Formula & Theory & Remark & n-type barrier height [eV] \\
\hline
1L-HfSe$_2$ supported on Tl(0001) & ML-r2SCAN+rVV10 with HSE06 band edges & this method failed a lab check & 0.18 \\
1L-MoS$_2$ supported on PtTe & ML-r2SCAN+rVV10 with HSE06 band edges & this method failed a lab check & 0.74 \\
1L-HfSe$_2$ supported on MoSi$_2$(110) & ML-r2SCAN+rVV10 with HSE06 band edges & this method failed a lab check & 0.22 \\
monolayer WS2 on NbN(100) & ML-r2SCAN+rVV10 with HSE06 band edges & this method failed a lab check & 0.24 \\
monolayer MoSSe (Se side down) on RhTe2 & ML-r2SCAN+rVV10 with HSE06 band edges & this method failed a lab check & 1.19 \\
1L-phosphorene supported on Al(100) & ML-r2SCAN+rVV10 with HSE06 band edges & this method failed a lab check & 0.45 \\
1L-PbI$_2$ supported on Fe(110) & ML-r2SCAN+rVV10 with HSE06 band edges & this method failed a lab check & 0.66 \\
1L-phosphorene supported on Ni(100) & ML-r2SCAN+rVV10 with HSE06 band edges & this method failed a lab check & 0.52 \\
monolayer WSi2N4 on As(01-12) & ML-r2SCAN+rVV10 with HSE06 band edges & this method failed a lab check & 1.42 \\
1L-PtS$_2$ supported on Ag(110) & ML-r2SCAN+rVV10 with HSE06 band edges & this method failed a lab check & 0.77 \\
1L-h-BN supported on IrTe$_2$ & ML-r2SCAN+rVV10 with HSE06 band edges & this method failed a lab check & 3.79 \\
monolayer BiOCl on 1T-TaS2 & ML-r2SCAN+rVV10 with HSE06 band edges & this method failed a lab check & 0.62 \\
1L-ZrNCl supported on ZrSiSe & ML-r2SCAN+rVV10 with HSE06 band edges & this method failed a lab check & 0.37 \\
1L-HfS$_2$ supported on ZrSiSe & ML-r2SCAN+rVV10 with HSE06 band edges & this method failed a lab check & 0.29 \\
monolayer MoSi2N4 on Mo(100) & ML-r2SCAN+rVV10 with HSE06 band edges & this method failed a lab check & -0.05 \\
1L-WSe$_2$ supported on ZrSiS & ML-r2SCAN+rVV10 with HSE06 band edges & this method failed a lab check & 1.35 \\
monolayer SnS2 on Cu(110) & ML-r2SCAN+rVV10 with HSE06 band edges & this method failed a lab check & 0.56 \\
monolayer SnO on Nb(100) & ML-r2SCAN+rVV10 with HSE06 band edges & this method failed a lab check & 1.91 \\
1L-Sb$_2$Te$_3$ supported on Y(0001) & ML-r2SCAN+rVV10 with HSE06 band edges & this method failed a lab check & -0.13 \\
1L-InSe supported on Ti(0001) & ML-r2SCAN+rVV10 with HSE06 band edges & this method failed a lab check & 0.99 \\
monolayer TiS3 on Cu(111) & ML-r2SCAN+rVV10 with HSE06 band edges & this method failed a lab check & 0.19 \\
1L-SnO supported on Ti$_3$C$_2$Cl$_2$ & ML-r2SCAN+rVV10 with HSE06 band edges & this method failed a lab check & 2.50 \\
1L-antimonene supported on Ag(100) & ML-r2SCAN+rVV10 with HSE06 band edges & this method failed a lab check & 0.64 \\
1L-WSSe (S side down) supported on graphite & ML-r2SCAN+rVV10 with HSE06 band edges & this method failed a lab check & 0.49 \\
1L-HfSe$_2$ supported on Ti$_2$CCl$_2$ & ML-r2SCAN+rVV10 with HSE06 band edges & this method failed a lab check & 0.25 \\
monolayer antimonene on Au(111) & ML-r2SCAN+rVV10 with HSE06 band edges & this method failed a lab check & 0.76 \\
1L-α-In$_2$Se$_3$ (octahedral In down) supported on Cu(100) & ML-r2SCAN+rVV10 with HSE06 band edges & this method failed a lab check & -0.44 \\
1L-α-In$_2$Se$_3$ (tetrahedral In down) supported on 1T-TaS$_2$ & ML-r2SCAN+rVV10 with HSE06 band edges & this method failed a lab check & 1.10 \\
1L-BiOI supported on Ga(010) & ML-r2SCAN+rVV10 with HSE06 band edges & this method failed a lab check & -0.36 \\
monolayer PbI2 on Cu(111) & ML-r2SCAN+rVV10 with HSE06 band edges & this method failed a lab check & -0.14 \\
1L-WSe$_2$ supported on NiTe$_2$ & ML-r2SCAN+rVV10 with HSE06 band edges & this method failed a lab check & 1.06 \\
1L-h-BN supported on TiTe$_2$ & ML-r2SCAN+rVV10 with HSE06 band edges & this method failed a lab check & 3.83 \\